1. La2Zr2O7(0001) surface (#148): an ML model of the study of adsorption in HSE06+D4 (starting from r²SCAN's structures) OH adsorption energy (HSE06+D4) 2.06 eV
2. Ca4(CN2)N2(210) surface (#62), from the bulk band edges: ML-HSE06 valence band maximum below the vacuum level 3.24 eV
3. V/β-Ga2O3(010) interface: ML-r²SCAN with HSE06 band edges (remark: this method failed a lab check) electron injection barrier 0.16 eV
4. PaHfN2 (#166), neutral missing N atom (V_{N}), N-rich: ML-r2SCAN formation enthalpy 4.34 eV
5. Be2LaTa3Se11 (Immm): ML-r2SCAN bulk elastic modulus 48.7 GPa
6. InGaTe3 (#9), missing In atom (V_{In}): ML-HSE06 (remark: further charges may be stable) E(+/0) - E_VBM 0.20 eV
7. Sr3Mg21Sb8P4N4 (#146): ML-HSE06 predicted energy band gap 1.57 eV
8. MgU3As4 (Pm-3m), (100) surface: an ML model of the study of adsorption in HSE06+D4 (starting from r²SCAN's structures) H* adsorption energy ΔE_ads (hybrid DFT, HSE06+D4) 0.19 eV
9. CaPtAu2Ga4 (#191): ML-r2SCAN shear modulus 31.7 GPa
10. bilayer FeC2N2Se2: ML-r²SCAN+rVV10 (remark: this method failed a lab check) energy per unit area required to separate the layers 0.226 J/m²
11. a-Si0.652N0.348:H (11 at.% H, mass density 2.348 g cm⁻³): ML-r²SCAN+rVV10 (remark: a learned potential made the glass) E_form -0.43 eV/atom
12. LaSi/SiGe(110) interface: ML-r²SCAN with HSE06 band edges (remark: this method failed a lab check) electron injection barrier 0.68 eV
13. KLaP4O12 (P-1): ML-r2SCAN (remark: without LO-TO splitting) highest-frequency Γ mode without LO–TO splitting 1314 cm^-1
14. Rh3AuAl4 (#123): ML-HSE06 predicted energy band gap 0.00 eV
15. Hg2ZnSe3 (#44): ML-r²SCAN+rVV10 shear modulus 16.9 GPa
16. CaYO2(O2) (#8): ML-r2SCAN (remark: without LO-TO splitting) highest-frequency Γ mode without LO–TO splitting 1223 cm^-1
17. Ca2Rh2Mn (#43), neutral missing Rh atom (V_{Rh}), Rh-rich: ML-r2SCAN formation enthalpy 1.64 eV
18. a-Si-Al-Ta-O (cation ratio Si:Al:Ta = 51:40:9): ML-r²SCAN+rVV10 (remark: a learned potential made the glass) ρ 3.02 g/cm^3
19. Ia-3 Sc2O3(100) on Cmce Bi2TeO6(010): ML-r²SCAN+rVV10 with HSE06 band edges VBO (film − the substrate) -0.24 eV
20. RhCuAuIn(120) surface (#47): ML-r2SCAN E_vac − EF 4.62 eV
21. amorphous As19Ga13Ge21Se47: ML-r²SCAN+D3 (remark: a learned potential made the glass) E_form -0.22 eV/atom
22. Sr2La4ZrTi2O14 (#2), N-for-O substitution (N_{O}): ML-r²SCAN with HSE06 band edges (remark: further charges may be stable) E(+/0) - E_VBM 1.77 eV
23. V3ZnGaCoRh(10-17) surface (#166): ML-RPBE ΔE_OH* (RPBE) -1.28 eV
24. Cd15SnTe16 (I-43m), F on Te's site: ML-HSE06 (remark: further charges may be stable) E(+/0) - E_VBM 1.14 eV